Estimates, from a fitted model

Columns: ML-estimated fundamental gap [eV]; ML-estimated bulk modulus K [gigapascals]
GaSb2C5H15Br4 = 3.09 9.1
Mg0.12Ga1.88O3 (C2/m) = 5.03 186
Cs2KBi0.6I0.4Cl6 = 2.72 14.4
GaTe0.73Se0.27 = 1.55 35.0
ScTa2PO5 = 1.29 171
Sb0.0441Bi0.0049Zn1.007Te0.945 = 2.00 48.5
cesium hafnium copper selenide CsHfCuSe3 = 1.07 35.8
Zn0.95Ga0.05S = 3.52 77
praseodymium yttrium hydride Pr2YH9 = 2.28 73
Ge0.04Si0.96O2 (P3121) = 8.34 39.6
potassium strontium titanium oxide KSrTiO4 = 4.12 76
ordered Ba0.5Ca0.5MoO4 = 4.43 64
RbBr0.98Cl0.02O3 = 5.29 18.2
Tl2Si(AsSe3)2 = 1.46 22.3
TeGaSbS3 = 1.87 24.2
magnesium aluminum gallium selenide MgAl0.12Ga1.88Se4 = 2.95 42.1